Output of a DFT surrogate for possibly hypothetical materials.

When SrPtTeO₆ (Cm, monoclinic) (evaluated at temperature T = 300 K) is calculated with ML-r²SCAN, the lattice thermal conductivity is 10 W/mK.